## NbAu2Zn [No. 147]
ML-PBEsol with spin–orbit coupling results
ρ(300 K): 29.5 μΩ-cm

## LuTiZnSc3Al10 [No. 99]
ML-r²SCAN results
ρ(300 K): 16.5 μΩ-cm

## B2 YAg
ML-r²SCAN results
ρ(300 K): 19.7 μΩ-cm

## Sc4AlTe3 [Pm-3m]
ML-r²SCAN results
ρ(300 K): 33.0 μΩ-cm

## NaGe2 [No. 227]
ML-PBEsol with spin–orbit coupling results
ρ(300 K): 26.1 μΩ-cm

## Ta3Co2Si [No. 227]
ML-r²SCAN results
ρ(300 K): 223 μΩ-cm

## Ir4Pd3 [No. 139]
ML-PBEsol results
ρ(300 K): 13.0 μΩ-cm

## La6C2N [No. 12]
ML-r²SCAN results
ρ(300 K): 105 μΩ-cm

## BaAuBi [No. 216]
ML-PBEsol with spin–orbit coupling results
ρ(300 K): 62 μΩ-cm

## MnTe2 [No. 139]
ML-PBEsol results
ρ(300 K): 42.7 μΩ-cm

## Nb8BiC4 [No. 12]
ML-r²SCAN results
ρ(300 K): 75 μΩ-cm

## Y2HfIr2Ag [No. 123]
ML-r²SCAN results
ρ(300 K): 17.0 μΩ-cm

## Eu3Y3Be16Al4Cu [P1]
ML-r²SCAN results
ρ(300 K): 50 μΩ-cm

## YIrAs3 [No. 107]
ML-PBEsol with spin–orbit coupling results
ρ(300 K): 45.0 μΩ-cm

## Al3Zn4Ga4Fe3 [Pc]
ML-r²SCAN results
ρ(300 K): 82 μΩ-cm

## TaMo2Cr [No. 8]
ML-r²SCAN results
ρ(300 K): 9.0 μΩ-cm